UHf2Ir [Immm] by ML-r2SCAN meta-GGA => estimated band gap including spin-orbit coupling 0.00 eV
monoclinic Os(NH3)4(NZn)Br3 [Pm] by ML-HSE06 hybrid DFT => estimated band gap including spin-orbit coupling 3.58 eV
ScPt2Al [Fm-3m] by ML-r2SCAN meta-GGA => estimated band gap including spin-orbit coupling 0.00 eV
tetragonal NbVSn4 [I4/mcm] by ML-r2SCAN meta-GGA => estimated band gap including spin-orbit coupling 0.00 eV